Estimates from a network trained on simulations for possibly hypothetical materials (not simulated directly):

Within ML-r2SCAN+rVV10, monoclinic Cl7CsInRu (space group C2/m) is found to have an electron band mass of 21.5 m0. Ca5MnZn3Si6N15 (space group I4/mmm) was studied in ML-HSE06 with spin-orbit coupling where it matters, over all directions, where its electron band mass equals 2.21 m0. hexagonal As3Ga4In2P3 (space group P63/mmc) was studied in ML-DFT-r2SCAN, where its electron band mass equals 0.078 m0. Within ML-DFT-r2SCAN, SrAcScO4 (space group I4mm) is found to have an electron band mass of 0.67 m0. Within ML-DFT-r2SCAN, triclinic CsCuF13NaRuSn (space group P-1) is found to have an electron band mass of 26.5 m0. monoclinic CeRb2Se4Sr (space group P2/m) was studied in ML-r2SCAN+rVV10, where its electron band mass equals 30 m0. hexagonal CsLuS2 (space group P63/mmc) was studied in ML-r2SCAN+rVV10, where its electron band mass equals 0.48 m0. RbPuHBr6 (space group Amm2) was studied in ML-r2SCAN+rVV10, where its electron band mass equals 20.8 m0. Within ML-DFT-r2SCAN, Zr2SnO5 (space group P21/m) is found to have an electron band mass of 1.10 m0. Within ML-r2SCAN+rVV10, triclinic C16H28N10NiO10 (space group P-1) is found to have an electron band mass of 11.1 m0. Within ML-r2SCAN+rVV10, triclinic CsGa2I8Rb (space group P1) is found to have an electron band mass of 1.19 m0. Within ML-r2SCAN+rVV10, monoclinic CsNa5Sb2 (space group C2/m) is found to have an electron band mass of 0.140 m0.